Calculated results with some random noise added

germanium, C on Ge's site next to Sn on Ge's site; approximate HSE06; stabilization energy of the pair in C_Ge(0) + Sn_Ge(0) → C_Ge–Sn_Ge(0): 0.77 eV
wurtzite ZnO (P63mc), single Si atom replacing Zn and Mg on the Zn sublattice on neighbouring sites; approximate HSE06; binding energy for all-neutral constituents: 0.4 eV
4H-SiC, nearest-neighbour configuration of B at a site normally held by C and C at an interstitial site; approximate HSE06; charge-conserving binding energy for B_C(-1) + C_i(0) → B_C–C_i(-1): 0.45 eV
bixbyite In2O3, F on O's site next to interstitial H; approximate HSE06; binding energy when E_F lies at the conduction band's bottom: -0.11 eV